Machine-learning estimates for possibly hypothetical materials (not simulated directly).

Calculations on the (100) SnCrPdO$_6$ surface (P4$_2$nm) (from the bulk band edges) with ML-r²SCAN yield an E$_{vac}$ − E$_{VBM}$ of 7.3 eV.
With an ML model of the study of a defect (r2SCAN, against HSE06's band edges), we obtain for interstitial Ag in CdCuGe2P5 (P21) (remark: further charges may be stable) a formation energy of the defect with the Fermi level at mid-gap, under growth conditions that favour it of 1.6 eV.
Calculations on the (201) ordered BeTe$_{0.5}$Se$_{0.5}$ surface (Cmmm) with ML-r2SCAN+rVV10 yield an E$_{surf}$ of 0.5 J m-2.
Calculations on the (201) AlNi$_6$Co surface (P4/mmm) with ML-r²SCAN yield a workfunction of 4.8 eV.
With ML-GGA-PBEsol, we obtain for Na2Si2O5 (P21/c) a static dielectric constant κ of 5.5.
Calculations on tetragonal MoB(001) on a trigonal La$_2$O$_2$S(01$\bar{1}$1) substrate with ML-r2SCAN+rVV10 (remark: this method failed a lab check) yield an interfacial work of separation of 1.2 J m-2.
Calculations on ordered SrZn$_2$Sn$_8$Sb$_{0.5}$As$_{1.5}$P$_2$ (P$\bar{1}$) with ML-HSE yield an estimated band gap of 0.3 eV.
With ML-r2SCAN+rVV10 with HSE06 band edges, we obtain for monolayer ZrNCl on IrTe2 (remark: this method failed a lab check) an electron injection barrier of 0.5 eV.
Calculations on the (100) surface of Sr2Zn3F10 (C2/m) (from the bulk band edges) with ML-r²SCAN yield an E$_{vac}$ − E$_{VBM}$ of 7.4 eV.
With ML-r²SCAN, we obtain for the (11$\bar{2}$4) RhSn surface (P6$_3$/mmc) an E$_{surf}$ of 1.4 J m-2.
Calculations on Fe$_4$Rb$_2$Te$_8$S (C2) with ML-r2SCAN+rVV10 yield a hole eff. mass of 1.7 mₑ.
With ML-r2SCAN+rVV10 with HSE06 band edges, we obtain for the cubic PdSb$_2$(111)/rhombohedral CaPtF$_6$(01$\bar{1}$2) contact (remark: this method failed a lab check) an electron injection barrier of 1.0 eV.